Estimated by a model fitted to DFT

1. sapphire (Al2O3), P_O–Cu_i center: surrogate DFT-HSE06 (remark: shallow levels aren't counted) transition level above valence band (+1/0) 3.58 eV